Values estimated by a neural network for possibly hypothetical materials (not simulated directly)

Formula, Symmetry, Case, Functional, Remark, Result
Sc2NiSnO5, No. 100, -, ML-r2SCAN+U, -, estimated electronic band gap 1.09 eV
MgTe, No. 216, Li(i) center, ML-HSE06, further charges may be stable, (+/0) defect level above the top of the valence band 3.32 eV
ordered Mo0.875W0.125S2, No. 12, -, ML-r2SCAN+rVV10, -, bulk modulus K 57 GPa
orthorhombic perovskite NaMgF3(001) covered by rhombohedral Cs2O(0001), -, -, ML-r2SCAN+rVV10 with HSE06 band edges, -, VBO (film relative to the substrate) 7.04 eV
Hf2TiPt9, P4/mmm, "Pt and Hf on each other's sites, charge: 0", ML-r²SCAN, -, antisite pair formation energy (nearby sites) 2.74 eV
monolayer PdS2 in contact with ZrC(100), -, -, ML-r2SCAN+rVV10, -, rigid work of separation 0.81 J/m^2
Dy2Se3, No. 12, "Se(i) center, in the growth that favours it most", ML-r2SCAN with HSE06 band edges, further charges may be stable, defect formation energy E^f for a mid-gap Fermi level 1.37 eV
Mn2Ru2SO7, No. 119, -, ML-HSE06, -, estimated electronic band gap 0.68 eV